Estimated by a model fitted to DFT

potassium chloride (100) covered by PtIn2(110) / ML-predicted r2SCAN+rVV10 (remark: this method failed a lab check: work of separation) / ideal work of separation: 0.3 J/m^2
zinc telluride (110) covered by niobium(100) / ML-predicted r2SCAN+rVV10 (remark: this method failed a lab check: work of separation) / ideal work of separation: 2.1 J/m^2